amorphous As15Ge5Se57Te23 was studied in an ML model of a learned potential, where its density ρ equals 4.59 g/cm^3.

Within an ML model of a learned potential, amorphous Se-Te-As-Sb (31 at.% Te, 20 at.% As and 10 at.% Sb, balance Se) is found to have a density ρ of 5.03 g/cm^3.

amorphous SiSrTaON (31.6 at.% Si, 1.7 at.% Sr, 1 at.% Ta, 61.7 at.% O and 3.9 at.% N) was studied in an ML model of a learned potential, where its density ρ equals 2.55 g/cm^3.

Within an ML model of a learned potential, amorphous Ta59Si23Y11V7 oxynitride with 31% N is found to have a density ρ of 6.09 g/cm^3.

Within an ML model of a learned potential, amorphous aluminum titanium germanium oxide (Al0.48Ti0.3Ge0.22O1.76) is found to have a density ρ of 3.54 g/cm^3.

amorphous silicon magnesium oxide (Si0.97Mg0.03O1.97) was studied in an ML model of a learned potential, where its density ρ equals 2.19 g/cm^3.

amorphous Si87Mg13 oxynitride with 40% N was studied in an ML model of a learned potential, where its density ρ equals 2.67 g/cm^3.

amorphous As-Se-S-Ga (15 at.% Se, 9 at.% S and 4 at.% Ga, balance As) was studied in an ML model of a learned potential, where its density ρ equals 4.38 g/cm^3.

amorphous Ta56Ge44 oxynitride with 24% N was studied in an ML model of a learned potential, where its density ρ equals 5.79 g/cm^3.

Within an ML model of a learned potential, amorphous Se-As-Te-Si (28 at.% As, 12 at.% Te and 5 at.% Si, balance Se) is found to have a density ρ of 4.28 g/cm^3.

amorphous Si56Ta44 oxide was studied in an ML model of a learned potential, where its density ρ equals 4.25 g/cm^3.

Within an ML model of a learned potential, amorphous SiYAlON (17.7 at.% Si, 16.5 at.% Y, 3.4 at.% Al, 56.8 at.% O and 5.6 at.% N) is found to have a density ρ of 3.80 g/cm^3.

Within an ML model of a learned potential, amorphous silicon titanium tantalum oxide (Si0.81Ti0.12Ta0.07O2.035) is found to have a density ρ of 2.60 g/cm^3.

amorphous silicon tantalum yttrium oxide (Si0.67Ta0.26Y0.07O2.095) was studied in an ML model of a learned potential, where its density ρ equals 3.67 g/cm^3.

amorphous AlSiON (28.6 at.% Al, 12.8 at.% Si, 38.7 at.% O and 19.9 at.% N) was studied in an ML model of a learned potential, where its density ρ equals 2.89 g/cm^3.

Within an ML model of a learned potential, amorphous Ge-Te-Se-Si (29 at.% Te, 21 at.% Se and 18 at.% Si, balance Ge) is found to have a density ρ of 4.45 g/cm^3.

Within an ML model of a learned potential, amorphous SrSiLaON (31.1 at.% Sr, 13.7 at.% Si, 2.4 at.% La, 34.9 at.% O and 18 at.% N) is found to have a density ρ of 4.18 g/cm^3.

Within an ML model of a learned potential, amorphous Ge-Si-Sb-As-Se (23 at.% Si, 22 at.% Sb, 14 at.% As and 12 at.% Se, balance Ge) is found to have a density ρ of 4.77 g/cm^3.

Within an ML model of a learned potential, amorphous Ge-As (18 at.% As, balance Ge) is found to have a density ρ of 4.90 g/cm^3.

amorphous Ga30Se70 was studied in an ML model of a learned potential, where its density ρ equals 4.46 g/cm^3.

amorphous TaLaSiON (15.3 at.% Ta, 12.5 at.% La, 7.8 at.% Si, 47.6 at.% O and 16.7 at.% N) was studied in an ML model of a learned potential, where its density ρ equals 6.09 g/cm^3.

amorphous Ge-Se-Te-Si (37 at.% Se, 15 at.% Te and 11 at.% Si, balance Ge) was studied in an ML model of a learned potential, where its density ρ equals 4.46 g/cm^3.

Within an ML model of a learned potential, amorphous Al64Ge32Y4 oxynitride with 36% N is found to have a density ρ of 3.52 g/cm^3.

Within an ML model of a learned potential, amorphous SiSrScON (21.2 at.% Si, 19.9 at.% Sr, 3.1 at.% Sc, 33.5 at.% O and 22.3 at.% N) is found to have a density ρ of 3.72 g/cm^3.

Within an ML model of a learned potential, amorphous aluminum tantalum oxide (Al0.71Ta0.29O1.79) is found to have a density ρ of 4.74 g/cm^3.

amorphous Ga52Sc48 oxide was studied in an ML model of a learned potential, where its density ρ equals 4.13 g/cm^3.

Within an ML model of a learned potential, amorphous AlSiON (30.9 at.% Al, 11.4 at.% Si, 34.6 at.% O and 23.1 at.% N) is found to have a density ρ of 2.93 g/cm^3.

amorphous scandium silicon oxide (Sc0.51Si0.49O1.745) was studied in an ML model of a learned potential, where its density ρ equals 2.99 g/cm^3.

amorphous Al56Ge44 oxide was studied in an ML model of a learned potential, where its density ρ equals 3.31 g/cm^3.

Within an ML model of a learned potential, amorphous S39Si24Se19Te18 is found to have a density ρ of 2.86 g/cm^3.

Within an ML model of a learned potential, amorphous S-Ge-As (26 at.% Ge and 13 at.% As, balance S) is found to have a density ρ of 2.77 g/cm^3.

amorphous SiLaYON (20.8 at.% Si, 15 at.% La, 2.7 at.% Y, 47.9 at.% O and 13.5 at.% N) was studied in an ML model of a learned potential, where its density ρ equals 4.52 g/cm^3.